Machine-learning estimates, not calculations

Task: estimate the estimated r2SCAN+rVV10 result for Ti(0001)/zircon-type ScPO4(100) (remark: this method failed a lab check: a work of adhesion's change between two substrates).
Answer: work of separation 1.49 J/m^2

Q: What does estimated r2SCAN+rVV10 give for Fm-3m Rh(111) on I41md NbP(001)?
A: The work of separation is 5.39 J/m^2.

Q: What does estimated r2SCAN+rVV10 give for P63/m Si3N4(0001) on a P-3m1 CaMg2As2(0001) substrate?
A: The work of separation is 2.54 J/m^2.

Q: What does estimated r2SCAN+rVV10 give for Fm-3m Cs2PtCl6(111) on R3m InSe(0001)?
A: The work of separation is 0.19 J/m^2.

Task: estimate the estimated r2SCAN+rVV10 result for Fm-3m SrF2(110) on a Fm-3m Rb2TeCl6(110) substrate.
Answer: work of separation 0.22 J/m^2

Q: What does estimated r2SCAN+rVV10 give for Pm-3m VRh3(100) on a P63/mmc Ti(10-10) substrate?
A: The work of separation is 5.38 J/m^2.

Task: estimate the estimated r2SCAN+rVV10 result for Pmmn TaNi3(001) on P2/c YTaO4(001) (remark: this method failed a lab check: work of separation).
Answer: work of separation 1.36 J/m^2

Q: What does estimated r2SCAN+rVV10 give for R3m NiS(11-20) on Pm-3m PrCd(100)?
A: The work of separation is 3.49 J/m^2.